# ML estimates for real and hypothetical materials (not calculations)

crystal & space group & method & remark & result \\
\hline
C$_{22}$H$_{28}$Ag$_2$N$_4$O$_{10}$S$_2$ & P-1 & ML-r2SCAN+rVV10 & - & bulk modulus K 19 GPa \\
amorphous Hf54N23Pt23 oxide & - & ML-r2SCAN+rVV10 & a learned potential made the glass & Young modulus 102 GPa \\
interface of InAs$_{0.5}$P$_{0.3125}$Sb$_{0.1875}$ with InAs, coherently strained to (001)-oriented GaP$_{0.0625}$Sb$_{0.9375}$ & - & ML-HSE06+SOC & this method failed a lab check & electron barrier from InAs$_{0.5}$P$_{0.3125}$Sb$_{0.1875}$ into InAs -0.2 eV \\
RhNiPr (011) surface & Imma & ML-r2SCAN & - & WF 2.8 eV \\